Machine-learning estimates, not calculations

Q: What does ML-predicted r²SCAN+rVV10 give for δ-NbN (100)/nickel (100)?
A: The ideal work of separation (W_sep) is 2.88 J m⁻².

Q: What does ML-predicted r²SCAN+rVV10 give for PtCoO₂ (0001)/iron disilicide (201) (remark: this method failed a lab check: work of separation)?
A: The ideal work of separation (W_sep) is 5.49 J m⁻².

Task: estimate the ML-predicted r²SCAN+rVV10 result for V₃Sb (100)/Ca₄Bi₂O (001) (remark: this method failed a lab check: work of separation).
Answer: ideal work of separation (W_sep) 1.6 J m⁻²

Task: estimate the ML-predicted r²SCAN+rVV10 result for discandium carbide (0001)/vanadium monoboride (010).
Answer: ideal work of separation (W_sep) 3.72 J m⁻²

Q: What does ML-predicted r²SCAN+rVV10 give for YPt₂ (100)/LiGa (111)?
A: The ideal work of separation (W_sep) is 2.16 J m⁻².

Q: What does ML-predicted r²SCAN+rVV10 give for R-3m Ti5Al2C3(0001) on P63/mmc Zr(10-11)?
A: The ideal work of separation (W_sep) is 3.61 J m⁻².

Q: What does ML-predicted r²SCAN+rVV10 give for Ti₃B₄ (001)/silver tetrafluoroaurate (110) (remark: this method failed a lab check: work of separation)?
A: The ideal work of separation (W_sep) is 5.33 J m⁻².

Task: estimate the ML-predicted r²SCAN+rVV10 result for zinc (0001)/Ti-terminated lead titanate (100) (tetragonal perovskite type) (remark: this method failed a lab check: a work of adhesion's change between two substrates).
Answer: separation work 0.69 J m⁻²

Q: What does ML-predicted r²SCAN+rVV10 give for Hf₅Si₃ (101̄0)/silver (100)?
A: The ideal work of separation (W_sep) is 2.84 J m⁻².

Q: What does ML-predicted r²SCAN+rVV10 give for K₂Pt (111)/hexagonal molybdenum disulfide (0001)?
A: The ideal work of separation (W_sep) is 0.39 J m⁻².

Q: What does ML-predicted r²SCAN+rVV10 give for yttrium monosilicide (001)/nickel(II) sulfide (112̄0)?
A: The ideal work of separation (W_sep) is 2.48 J m⁻².

Q: What does ML-predicted r²SCAN+rVV10 give for Co₂FeAl (100)/dimolybdenum boride (001)?
A: The ideal work of separation (W_sep) is 5.52 J m⁻².

Q: What does ML-predicted r²SCAN+rVV10 give for Hf₃Si₂ (100)/fcc cobalt (111)?
A: The ideal work of separation (W_sep) is 3.69 J m⁻².

Task: estimate the ML-predicted r²SCAN+rVV10 result for Ir(111) on ScPO4(100) (zircon structure) (remark: this method failed a lab check: a work of adhesion's change between two substrates).
Answer: separation work 0.66 J m⁻²

Q: What does ML-predicted r²SCAN+rVV10 give for YCu₅ (0001)/calcium carbonate (0001) (remark: this method failed a lab check: work of separation)?
A: The ideal work of separation (W_sep) is 0.95 J m⁻².

Q: What does ML-predicted r²SCAN+rVV10 give for copper diselenide (101)/YGe₃ (010)?
A: The ideal work of separation (W_sep) is 2.56 J m⁻².

Task: estimate the ML-predicted r²SCAN+rVV10 result for Fm-3m Pd(110) on P4/mbm YB4(100).
Answer: ideal work of separation (W_sep) 4 J m⁻²

Q: What does ML-predicted r²SCAN+rVV10 give for scandium tantalate (010)/Na₂PtO₂ (011)?
A: The ideal work of separation (W_sep) is 1.15 J m⁻².

Task: estimate the ML-predicted r²SCAN+rVV10 result for strontium titanate (110)/bismuth sulfide (100).
Answer: ideal work of separation (W_sep) 0.66 J m⁻²

Task: estimate the ML-predicted r²SCAN+rVV10 result for TbHg (100)/platinum monogermanide (001).
Answer: ideal work of separation (W_sep) 3.19 J m⁻²

Q: What does ML-predicted r²SCAN+rVV10 give for molybdenum diphosphide (010)/technetium (101̄1)?
A: The ideal work of separation (W_sep) is 4.14 J m⁻².

Task: estimate the ML-predicted r²SCAN+rVV10 result for R-3 CaMgC2O6(21-34) on Pnma GeSe(100).
Answer: ideal work of separation (W_sep) 0.3 J m⁻²

Task: estimate the ML-predicted r²SCAN+rVV10 result for P-3m1 MgI2(01-11) on C2/c SrAl4O7(110).
Answer: ideal work of separation (W_sep) 0.92 J m⁻²

Q: What does ML-predicted r²SCAN+rVV10 give for hexagonal molybdenum ditelluride (0001)/ruthenium diantimonide (110)?
A: The ideal work of separation (W_sep) is 0.35 J m⁻².

Q: What does ML-predicted r²SCAN+rVV10 give for HoRh (110)/gallium arsenide (100) (remark: this method failed a lab check: work of separation)?
A: The ideal work of separation (W_sep) is 2.29 J m⁻².

Q: What does ML-predicted r²SCAN+rVV10 give for vanadium (100)/ruthenium dioxide (100)?
A: The ideal work of separation (W_sep) is 6.41 J m⁻².

Q: What does ML-predicted r²SCAN+rVV10 give for Ti₃O (101̄1)/copper (111)?
A: The ideal work of separation (W_sep) is 3.5 J m⁻².

Task: estimate the ML-predicted r²SCAN+rVV10 result for Fm-3m GdSb(100) on P-6m2 LiPd(10-10).
Answer: ideal work of separation (W_sep) 2.3 J m⁻²

Q: What does ML-predicted r²SCAN+rVV10 give for Pnma HfSi(001) on Pnma Ni2Si(100)?
A: The ideal work of separation (W_sep) is 4.14 J m⁻².

Q: What does ML-predicted r²SCAN+rVV10 give for Cr₃C (011)/scandium dodecaboride (100)?
A: The ideal work of separation (W_sep) is 5.36 J m⁻².

Task: estimate the ML-predicted r²SCAN+rVV10 result for FeCo (110)/Cu₂ZnSiTe₄ (110) (remark: this method failed a lab check: work of separation).
Answer: ideal work of separation (W_sep) 1.78 J m⁻²

Task: estimate the ML-predicted r²SCAN+rVV10 result for P42/n Hf3Ge(110) on P4/mmm MnIr(112).
Answer: ideal work of separation (W_sep) 4.58 J m⁻²